These calculated values have been blurred a little, so none is exact.

The entry for the AlN-on-GaN(0001) heterointerface records the approximate hybrid DFT (HSE06) band offset CBM(AlN) − CBM(GaN) as about 1.4 eV.
For interstitial tantalum diffusion in rutile SnO2 (q=+5) (remark: r2SCAN's barrier changed by -0.42 eV from the smaller supercell to the larger, so it may not be converged in the cell's size; The lowest form's or the saddle's largest moves, in the smaller cell and then in HSE06, add up to over 0.8 Å, so HSE06's value is less sure), we find the approximate DFT (r2SCAN) activation barrier for 3D migration (upper bound) to be 1.73 eV.
The value we adopt for the approximate r2SCAN (VASP, relaxed) ΦBn shift of sample 3 of the contact of amorphous Ti0.50Si0.50 on silicon with Si replaced by In at plane 3, site 1 (4 Si neighbours) is about 0.30 eV.
Note that the approximate hybrid DFT (HSE06) association energy (positive means attraction) for (Li_Ga-Li_Ga)^{0} from Li_Ga^{0} + Li_Ga^{0} for a lithium-for-gallium substitution paired with a lithium-for-gallium substitution in GaN (remark: the host may rearrange around Li_Ga–Li_Ga(0)) is 1.55 eV.
In this work, the association energy (positive means attraction) for neutral pair from neutral constituents for N on P's site next to Si on In's site in zinc-blende InP (F-43m) at the approximate hybrid DFT (HSE06) level is about 0.26 eV.
Estimated ΦBn shift for a substitutional gallium impurity at the a-Ti0.50(Si,Ge)0.50-on-Si0.5Ge0.5 contact (sample 17, atomic plane 3, Si site 1, first shell of 3 Ge and 1 Si) (approximate HSE06 + SOC): about 0.61 eV.
Modelling Sr on Zr's site next to Ta on Zr's site in monoclinic ZrO2 (P21/c) (remark: the host may rearrange around Sr_Zr–Ta_Zr(+1)) with approximate hybrid DFT (HSE06), one finds that the metastable (0/1+) thermodynamic transition level below the conduction band edge is about 3.94 eV.
The segregation energy from bulk In0.5Ga0.5As that approximate DFT (r2SCAN) assigns to P_As at the In0.5Al0.5As/In0.5Ga0.5As(001) interface (0.72×10¹⁴ per cm²) is -0.06 eV.
For vacancy-mediated vanadium diffusion on the molybdenum sublattice in Mo, approximate DFT (r2SCAN) gives the activation energy for diffusion as 5.23 eV.
The approximate DFT (r2SCAN) value of the E_rel (lowest found at r = 4.22 Å, q = -4, zero at the nearest pair) for a carbon-for-oxygen substitution paired with a strontium-for-hafnium substitution in HfO2 (Pca21, No. 29) is about -0.9 eV.
Approximate DFT (r2SCAN) 3D migration energy barrier Em for interstitial potassium diffusion in ZnSe (q=+1): about 0.9 eV.
In the case of Sn in place of Si at the interface of GaP on Si(001) (0.84×10¹⁴ per cm²), the shift in band alignment of GaP with respect to silicon from approximate DFT (r2SCAN) is about 0.02 eV.
Density functional theory with approximate r2SCAN (Ansatz, relaxing) puts the energy of segregation per defect for a Σ11(113) grain boundary in copper with silicon replacing the host atom at the small-volume site at about 0.2 eV.
